Machine-learning estimates, not calculations

formula, functional, remark, result
CaMg₂N₂ (10-11) with a KI (100) overlayer, surrogate r²SCAN+rVV10, -, ideal work of separation (W_sep) 0.3 J/m2
Nb₃Al₂C (100) with a Re (0001) overlayer, surrogate r²SCAN+rVV10, -, ideal work of separation (W_sep) 4.6 J/m2
TmTl (110) with a BaMoO₃ (100) overlayer, surrogate r²SCAN+rVV10, -, ideal work of separation (W_sep) 2.8 J/m2
NaH (100) with a Pb (111) overlayer, surrogate r²SCAN+rVV10, this method failed a lab check: work of separation, ideal work of separation (W_sep) 0.4 J/m2
Na₂S (110) with a LaLuO₃ (100) overlayer, surrogate r²SCAN+rVV10, -, ideal work of separation (W_sep) 0.9 J/m2
FePt (101) with a PtSi (011) overlayer, surrogate r²SCAN+rVV10, -, ideal work of separation (W_sep) 2.9 J/m2
SiC (110) (zinc blende type)–CuAu (101) interface, surrogate r²SCAN+rVV10, this method failed its lab check, separation work 2.5 J/m2
AuZn (100) with a Ca (110) overlayer, surrogate r²SCAN+rVV10, -, ideal work of separation (W_sep) 2.5 J/m2
Sr(111) on CaMoO4(001) (scheelite structure), surrogate r²SCAN+rVV10, this method failed a lab check: a work of adhesion's change between two substrates, separation work 1.1 J/m2
KH (100) with a ZrH₂ (101) overlayer, surrogate r²SCAN+rVV10, this method failed a lab check: work of separation, ideal work of separation (W_sep) 0.6 J/m2
rhombohedral Ga₂O₃ (01-12) with a Pd₅B₂ (100) overlayer, surrogate r²SCAN+rVV10, this method failed a lab check: work of separation, ideal work of separation (W_sep) 1.8 J/m2
I-42d SiO2(001) on Pnma ScAlO3(100), surrogate r²SCAN+rVV10, -, ideal work of separation (W_sep) 2.5 J/m2
BaSe (100) with a Sc₃InN (110) overlayer, surrogate r²SCAN+rVV10, this method failed a lab check: work of separation, ideal work of separation (W_sep) 0.9 J/m2
LiRhO₂ (0001) with a GdVO₄ (110) overlayer, surrogate r²SCAN+rVV10, -, ideal work of separation (W_sep) 0.7 J/m2
R-3m Bi2Te3(0001) on Pm-3m KTaO3(110), surrogate r²SCAN+rVV10, -, ideal work of separation (W_sep) 0.3 J/m2
BaZnF₄ (010) with an Ar (110) overlayer, surrogate r²SCAN+rVV10, -, ideal work of separation (W_sep) 0.1 J/m2
TaN (110) (rock salt type)–La (001) interface, surrogate r²SCAN+rVV10, "this method has passed no lab check, and failed one on pairs that react", separation work 3.2 J/m2
Pm-3m TlBr(110) on R-3c IrF3(01-12), surrogate r²SCAN+rVV10, -, ideal work of separation (W_sep) 1.2 J/m2
K₂Se (111) with a V₅Si₃ (101) overlayer, surrogate r²SCAN+rVV10, this method failed a lab check: work of separation, ideal work of separation (W_sep) 0.9 J/m2
PrN (100) with a V₃B₄ (001) overlayer, surrogate r²SCAN+rVV10, this method failed a lab check: work of separation, ideal work of separation (W_sep) 2.4 J/m2
P-6m2 LiPd(0001) on Pnnm CrB4(001), surrogate r²SCAN+rVV10, -, ideal work of separation (W_sep) 3.4 J/m2
Pm-3m NbO(100) on F-43m ZnTe(110), surrogate r²SCAN+rVV10, this method failed a lab check: work of separation, ideal work of separation (W_sep) 1.6 J/m2
Al₂O₃ (11−20) (corundum type)–CoAl (110) interface, surrogate r²SCAN+rVV10, this method failed a lab check: a work of adhesion's change between two substrates, separation work 1.8 J/m2
Sc₂O₂S (0001) with a cubic CdS (100) overlayer, surrogate r²SCAN+rVV10, -, ideal work of separation (W_sep) 0.4 J/m2
BaMoO₃ (111) with an Au (100) overlayer, surrogate r²SCAN+rVV10, -, ideal work of separation (W_sep) 2.8 J/m2
ZrAl₃ (101) with a Cu (110) overlayer, surrogate r²SCAN+rVV10, -, ideal work of separation (W_sep) 3.4 J/m2
CuRhO₂ (01-12) with a GdNbO₄ (110) overlayer, surrogate r²SCAN+rVV10, -, ideal work of separation (W_sep) 1.2 J/m2
Pm-3m CsCl(100) on Pnma CaSnO3(010), surrogate r²SCAN+rVV10, -, ideal work of separation (W_sep) 0.7 J/m2
P63/mmc Zr3Al3C5(0001) on P63/mmc V2AlC(10-10), surrogate r²SCAN+rVV10, -, ideal work of separation (W_sep) 1.8 J/m2
PrMg (100) with a Ta₂Si (101) overlayer, surrogate r²SCAN+rVV10, -, ideal work of separation (W_sep) 2.7 J/m2
Nb₂AlC (0001) with a Nb₃Pt (111) overlayer, surrogate r²SCAN+rVV10, -, ideal work of separation (W_sep) 4.4 J/m2
RbLuSe₂ (10-11) with a BaNbO₃ (100) overlayer, surrogate r²SCAN+rVV10, this method failed a lab check: work of separation, ideal work of separation (W_sep) 0.7 J/m2